Learned estimates of DFT results for possibly hypothetical materials (not first-principles results):

cubic Hf₁₂Al₁₅Co₁₂Ni₆Pd (Im3̄); ML-r2SCAN meta-GGA; predicted band gap Eg: 0.00 eV
monoclinic CuGe(PO₄)₂ (C2/m); ML-r2SCAN meta-GGA; predicted band gap Eg: 1.42 eV
Y6Co2Bi3Sb5Te12 (Pm); ML-r2SCAN+rVV10; predicted band gap Eg: 0.00 eV
hexagonal Cs₂BaPbI₆ (P6̄2m); ML-r2SCAN+rVV10; predicted band gap Eg: 3.26 eV